| crystal | space group | method | result |
|---|---|---|---|
| BaY2Zr2Re2P4 | Pm, monoclinic | ML-DFT-r2SCAN | maximum on-site magnetic moment 0.162 μB |
| GaHfF7 | P2_1, monoclinic | ML-r²SCAN shifted to the HSE06 gap | photon energy hν at the 1 per micron onset of direct absorption 8.85 eV |
| ZrVGe2 | Pbam, orthorhombic | ML-DFT-r2SCAN | bare Drude plasma energy 2.12 eV |
| Ba4Fe4O11 | P1, triclinic | ML-r²SCAN+U | magnetic moment per atom 0.001 Bohr magnetons per atom |